crystal & symmetry & method & result \\
\hline
Nd3 Sb1 Te3 & R3c, no. 161 & ML-r2SCAN, quasi-harmonic to first order & average linear CTE at room temperature (r2SCAN) 14.3 10⁻⁶/K \\
Al1 Au2 Mg1 & Fm$\bar{3}$m, no. 225 & ML-r2SCAN, quasi-harmonic to first order & average linear CTE at room temperature (r2SCAN) 20.7 10⁻⁶/K \\
Ba2 Ca12 Gd2 Hf1 O27 & P$\bar{1}$, no. 2 & ML-r2SCAN+U & average linear thermal expansivity at room temperature 11.8 10⁻⁶/K \\
Tm4GaS2 & Cmcm & ML-r2SCAN+rVV10, quasi-harmonic to first order & average linear CTE at room temperature (r2SCAN) 10.6 10⁻⁶/K \\
La4GeSe3 & I4/mmm & ML-r2SCAN, quasi-harmonic to first order & average linear CTE at room temperature (r2SCAN) 10.8 10⁻⁶/K \\
Cu4 Hf1 Se4 & P$\bar{4}$3m, no. 215 & ML-r2SCAN+rVV10, quasi-harmonic to first order & average linear CTE at room temperature (r2SCAN) 13.2 10⁻⁶/K \\
Mg1 O5 Ta2 & P2/c, no. 13 & ML-r2SCAN meta-GGA & average linear thermal expansivity at room temperature 5.0 10⁻⁶/K \\
C1 Ta2 & P$\bar{3}$1m, no. 162 & ML-r2SCAN, quasi-harmonic to first order & average linear CTE at room temperature (r2SCAN) 4.4 10⁻⁶/K \\
As1 Bi1 O5 Sr1 & P$\bar{1}$, no. 2 & ML-r2SCAN, quasi-harmonic to first order & average linear CTE at room temperature (r2SCAN) 11.7 10⁻⁶/K \\
Au2 Hf2 Si5 Sn1 & P2$_{1}$/m, no. 11 & ML-r2SCAN, quasi-harmonic to first order & average linear CTE at room temperature (r2SCAN) 10.6 10⁻⁶/K \\
Cr5 Fe8 Ga5 Si2 Sr1 & C222, no. 21 & ML-r2SCAN meta-GGA & average linear thermal expansivity at room temperature 12.3 10⁻⁶/K \\
LaZnSn2 & Cmcm & ML-r2SCAN meta-GGA & average linear thermal expansivity at room temperature 16.6 10⁻⁶/K \\